formula & space group & system & functional & remark & result \\
\hline
KYMg2Te4 & P-3m1 & (01-12) surface & ML-r2SCAN+rVV10 & - & ionization energy 5.02 eV \\
YZr2SnPt7 & No. 139 & - & ML-DFT-PBEsol & - & shear modulus 76 GPa \\
Hf & P6/mmm & dilute Ag solute & ML-DFT-r2SCAN & - & heat of solution from its element 0.46 eV \\
ZrO2-ZnO-SiO2 glass (37 mol% ZnO and 15 mol% SiO2, balance ZrO2) & - & - & ML-r2SCAN+rVV10 & a learned potential made the glass & formation energy -2.96 eV/atom \\
Mg14NiZn & P-6m2 & - & ML-DFT-r2SCAN & - & predicted band gap 0.00 eV \\
amorphous Al0.8Er0.2O1.5 on SiGe3 & - & - & ML-r2SCAN with hybrid band edges & a learned potential made the glass; this method failed a lab check; 4f levels left out & electron barrier 2.49 eV \\
Te2SrAs4 & Fdd2 & (010) surface, from the bulk band edges & ML-DFT-HSE06 & - & ionization energy 4.82 eV \\
largely disordered Ni3Hf–a-Al2O3 interface, interfacial oxygen 2 nm⁻² & - & - & ML-DFT-r2SCAN & a learned potential made the glass & unrelaxed work of separation 3.40 J/m² \\